Estimates for ideal, clean interfaces

- Be(0001)/CaMoO$_4$(001) interface: surrogate r²SCAN+rVV10 (remark: this method failed a lab check: a work of adhesion's change between two substrates) work of separation 0.51 J/m²
- La(001) on PtSi(011) (MnP structure): surrogate r²SCAN+rVV10 (remark: this method has passed no lab check, and failed one on pairs that react) work of separation 3.1 J/m²
- Nb$_{21}$S$_8$(100) with a WSi$_2$(101) overlayer: surrogate r²SCAN+rVV10 work of separation 3.45 J/m²
- Nb$_2$O$_5$(100) with a Cr$_3$C$_2$(001) overlayer: surrogate r²SCAN+rVV10 (remark: this method failed a lab check: work of separation) work of separation 2.7 J/m²
- Ag$_3$Sn(100) with a WB$_2$(10$\bar{1}$2) overlayer: surrogate r²SCAN+rVV10 work of separation 2.25 J/m²
- Im-3m V(110) on Ama2 Sr2SnS4(100): surrogate r²SCAN+rVV10 (remark: this method failed a lab check: work of separation) work of separation 2.1 J/m²
- Pnma SrHfO3(010) on P-3m1 CaZn2As2(10-11): surrogate r²SCAN+rVV10 work of separation 1.05 J/m²
- Hf$_2$Ge(112) with a TmTl(111) overlayer: surrogate r²SCAN+rVV10 work of separation 2.94 J/m²
- Ti$_5$Se$_4$(110) with a TmAu(100) overlayer: surrogate r²SCAN+rVV10 work of separation 1.89 J/m²
- CdCN$_2$(01$\bar{1}$2) with a BaO$_2$(110) overlayer: surrogate r²SCAN+rVV10 work of separation 0.58 J/m²
- P42/mnm TaO2(100) on F-43m CdSe(111)A: surrogate r²SCAN+rVV10 (remark: this method failed a lab check: work of separation) work of separation 1.07 J/m²
- CuAu(101) on B-ended YB2(0001) (aluminium diboride structure): surrogate r²SCAN+rVV10 (remark: this method has passed no lab check, and failed one on pairs that react) work of separation 3.74 J/m²
- Fdd2 Y3Ge5(001) on C2/c SrAl4O7(100): surrogate r²SCAN+rVV10 (remark: this method failed a lab check: work of separation) work of separation 0.56 J/m²
- Li(100) with a Co$_2$FeSi(111) overlayer: surrogate r²SCAN+rVV10 work of separation 2.72 J/m²
- SrTiN$_2$(001) with a VRh$_3$(110) overlayer: surrogate r²SCAN+rVV10 (remark: this method failed a lab check: work of separation) work of separation 2.37 J/m²
- R-3m SrSn2As2(0001) on Pm-3m Mg3NF3(100): surrogate r²SCAN+rVV10 (remark: this method failed a lab check: work of separation) work of separation 0.29 J/m²
- P63/mmc Cr2AlC(10-10) on Fm-3m PbSe(110): surrogate r²SCAN+rVV10 (remark: this method failed a lab check: work of separation) work of separation 1.01 J/m²
- Au(001) on Si-ended Ti3SiC2(0001) (312 MAX structure): surrogate r²SCAN+rVV10 (remark: this method has passed no lab check, and failed one on pairs that react) work of separation 2.68 J/m²
- Si$_2$CN$_4$(100) with a CoSi$_2$(111) overlayer: surrogate r²SCAN+rVV10 (remark: this method failed a lab check: work of separation) work of separation 1.32 J/m²
- CuCl(110) with a TiS$_3$(10$\bar{1}$) overlayer: surrogate r²SCAN+rVV10 work of separation 0.3 J/m²
- Mo(110)/Y$_2$SiO$_5$($\bar{1}$11) interface: surrogate r²SCAN+rVV10 (remark: this method failed a lab check: a work of adhesion's change between two substrates) work of separation 1.37 J/m²
- tetragonal PbTiO$_3$(210) with a cubic GeTe(100) overlayer: surrogate r²SCAN+rVV10 work of separation 0.87 J/m²
- ScB$_{12}$(100) with a Th(111) overlayer: surrogate r²SCAN+rVV10 work of separation 3.62 J/m²
- Cmcm ScSi(111) on Pm-3m Cu3Au(100): surrogate r²SCAN+rVV10 work of separation 3.01 J/m²
- Fm-3m ZrN(100) on Pa-3 MgTe2(100): surrogate r²SCAN+rVV10 (remark: this method failed a lab check: work of separation) work of separation 0.93 J/m²
- Fm-3m Ir(110) on Pm-3m FeNi3(110): surrogate r²SCAN+rVV10 work of separation 4.91 J/m²
- AlInN$_2$(100) [wurtzite (11-20)] with an AlNbO$_4$(001) overlayer: surrogate r²SCAN+rVV10 work of separation 1.15 J/m²
- RuAl(110) on MgB-ended MgB2(10−14) (aluminium diboride structure): surrogate r²SCAN+rVV10 (remark: this method has passed no lab check, and failed one on pairs that react) work of separation 3.13 J/m²
- Au(001)/BaF$_2$(111) interface: surrogate r²SCAN+rVV10 (remark: this method failed a lab check: a work of adhesion's change between two substrates) work of separation 0.49 J/m²
- Pm-3m MgAg(100) on Fm-3m SnTe(110): surrogate r²SCAN+rVV10 (remark: this method failed a lab check: work of separation) work of separation 1.01 J/m²
- MoSe$_2$(0001) with a MgMoN$_2$(0001) overlayer: surrogate r²SCAN+rVV10 work of separation 1.12 J/m²
- P42/mnm CoGa3(111) on P63/mmc WB2(0001): surrogate r²SCAN+rVV10 work of separation 4.12 J/m²